Approximate values from a learned model (not first-principles results).

According to ML-r2SCAN meta-GGA, ZrY5Cd6 (space group Immm, No. 71) has an unscreened plasma frequency of 2.81 eV.
At the ML-RPBE level, CePd5Ge3(021) surface (space group Pnma, No. 62) shows an adsorption energy of atomic oxygen at the GGA-RPBE level of -0.96 eV.
According to ML-r2SCAN meta-GGA, an amorphous SiO2/HfO2 stack with an oxide layer whose cations are 75% radium and 25% titanium (remark: a learned potential made the glass; this method failed a lab check; the HfO2 is largely crystalline) has a ΔVth of -0.930 V.
According to ML-r2SCAN meta-GGA, the (100) surface of MnCr2MoO8 (space group Cmmm) has a surface formation energy of 1.02 J/m^2.
According to ML-r2SCAN meta-GGA, Vac_Sn⁰ in ZrMnSn (space group P-62m, No. 189) (tin-rich environment) has an energy of formation of 2.31 eV.
According to ML-r²SCAN with HSE06's shift, amorphous Ge38Se48Te14 (remark: a learned potential made the glass; this method failed a lab check) has a predicted Eg (Tauc) of 1.01 eV.
At the ML-r²SCAN+rVV10 level, Pa-3 PdSb2(100) on Fm-3m MgO(100) (remark: this method failed a lab check) shows a W_sep of 0.40 J/m^2.
At the ML-r2SCAN meta-GGA level, Sc3AgSiSe7 (space group P63, No. 173) (remark: without LO-TO splitting) shows an ω_max(Γ) of 439 1/cm.
At the ML-r²SCAN with HSE06's shift level, amorphous Hf14.9Zr12.2Al8.8Si2.3O41.4N20.4 (remark: a learned potential made the glass; this method failed a lab check) shows a predicted Eg (Tauc) of 3.64 eV.
At the ML-r²SCAN with HSE06 band edges level, Li_i in defect spinel Zn2Ti3O8 (remark: further charges may be stable) shows a transition level ε(0/1+) measured from the VBM of 4.07 eV.
According to ML-r²SCAN+D3, amorphous germanium-silicon-sulfur (8 at.% Ge, 33 at.% Si and 59 at.% S) (remark: a learned potential made the glass) has a predicted energy gap excluding band tails of 2.56 eV.
At the ML model of the study of adsorption in HSE06+D4 (starting from r²SCAN's structures) level, NaAsTe2(100) surface (space group I41md, No. 109) shows an E_ads of CO (HSE06+D4) of -0.24 eV.
According to ML-r2SCAN meta-GGA, a dilute solid solution of gold in bcc Cr has a solution enthalpy referenced to the pure solute element of 1.01 eV.
According to ML-HSE06 hybrid DFT, Cs2TiO2Cl4 (space group C2/m, No. 12) has a high-frequency dielectric constant of 2.76.
According to ML-r2SCAN meta-GGA, Ca3AcN3 (space group P21/c, No. 14) (at 300 kelvin) has a phonon thermal conductivity of the isotopically pure crystal of 1.97 W/(m K).
According to an ML model of a learned potential, amorphous gallium-silicon-selenium (10 at.% Ga, 24 at.% Si and 66 at.% Se) has a density of 3.44 g/cm³.